Learned estimates of DFT results for real and hypothetical materials:

When interstitial O in Fr2Si4O9 [P63/m] is calculated with ML-DFT-HSE06 (remark: further charges may be stable), the (+1/0) level relative to the valence band maximum is 1.09 eV.

When the (130) surface of SrBeGeO4 [I-4] is calculated with ML-DFT-r2SCAN, the CO adsorption energy (r2SCAN) is -0.68 eV.

When RbBeVO4 [Pna21] is calculated with ML-DFT-r2SCAN, the hole effective mass m_p* is 4.2 mₑ.

We ran ML-r2SCAN with HSE06 band edges on c-BN(110) contacted by NiB (remark: this method failed a lab check) and found that its electron injection barrier is 2.91 eV.

We ran ML-r2SCAN, quasi-harmonic to first order on Ca2ThTa4SnO16 [F-43m] and found that its mean linear thermal expansion coefficient at 300 K from r2SCAN is 7.1 ppm/°C.

When the BaTiO3/BiIn0.25Lu0.75O3 heterojunction grown on SrHfO3(001) is calculated with an ML model of a dielectric-dependent hybrid + SOC (remark: this method failed a lab check), the band offset CBM(BiIn0.25Lu0.75O3) − CBM(BaTiO3) is 1.29 eV.

We ran ML-r2SCAN+rVV10 with HSE06 band edges on the Ru(10-10)/1L BiOBr junction (remark: this method failed a lab check) and found that its electron injection barrier is -0.45 eV.

When the Rh(111)/1L MoS2 junction is calculated with ML-r2SCAN+rVV10, the unrelaxed W_sep is 1.67 J m⁻².

We ran ML-HSE06 + SOC on the GaAs0.125Sb0.875/AlAs0.5Sb0.5 heterojunction grown on InP(001) (remark: this method failed a lab check) and found that its band offset CBM(AlAs0.5Sb0.5) − CBM(GaAs0.125Sb0.875) is 0.05 eV.

When hexagonal Nb4C3N(0001) [P63/mmc] is calculated with ML-DFT-r2SCAN, the E_surf is 2.55 J m⁻².

When a Cl substitutional on Se (Cl_Se) in tetragonal Be4Te3Se [P-4m2] is calculated with ML-r2SCAN with HSE06 band edges (remark: further charges may be stable), the (0/-1) level relative to the valence band maximum is 2.47 eV.

When Si(100) contacted by AuCu3, with Ga segregation is calculated with ML-r2SCAN with HSE06 band edges (remark: this method failed a lab check), the electron injection barrier is 0.59 eV.

We ran ML-r2SCAN+U on rhombohedral Hg3Ni2O6 [R-3c] and found that its B_0 is 101 GPa.

When glassy hafnium lanthanum oxynitride (La/(Hf+La) = 0.5, N/(N+O) = 0.07) is calculated with ML-r2SCAN+rVV10 (remark: a learned potential made the glass), the volumetric mass density is 7.74 g/cc.

We ran ML-r2SCAN+rVV10 with HSE06 band edges on the Pd(100)/1L SnS junction (remark: this method failed a lab check) and found that its electron injection barrier is 0.84 eV.

We ran ML-r2SCAN+rVV10 on ZrTeSe4 [C2/m] and found that its hole effective mass m_p* is 0.276 mₑ.